# Neural-network predictions for possibly hypothetical materials (not calculations)

ML-DFT-r2SCAN predicts that CuCd2AlSe4 (space group #8) has a vibrational free energy (298 K) of -40 meV/atom.

ML-DFT-r2SCAN predicts that NaCdAs (space group P4/nmm) has a vibrational free energy (298 K) of -47 meV/atom.

ML-DFT-r2SCAN gives Sr18In6Sb4N3F29 (space group #148) a vibrational free energy (298 K) of -16 meV/atom.

ML-DFT-r2SCAN gives LaMg3 (space group #221) a vibrational free energy (298 K) of -28 meV/atom.

ML-DFT-r2SCAN predicts that ZnTiO3 (space group #167) has a vibrational free energy (298 K) of 38 meV/atom.

ML-r2SCAN+U gives Cs4KLiGa2F12 (space group #166) a vibrational free energy (298 K) of -11 meV/atom.

ML-DFT-r2SCAN gives ZnSnWO6 (space group #163) a vibrational free energy (298 K) of 40 meV/atom.

ML-DFT-r2SCAN gives YSi2 (space group Pnma) a vibrational free energy (298 K) of 2 meV/atom.

ML-r2SCAN+rVV10 predicts that Cs2NaAlAs2 (space group Ibam) has a vibrational free energy (298 K) of -47 meV/atom.

ML-DFT-r2SCAN gives CaZr4N6 (space group #63) a vibrational free energy (298 K) of 43 meV/atom.

ML-r2SCAN+U predicts that C5H11Cl2O3V (space group #2) has a vibrational free energy (298 K) of 186 meV/atom.

ML-r2SCAN+rVV10 gives Cd2BeTe3 (space group F-43m) a vibrational free energy (298 K) of -43 meV/atom.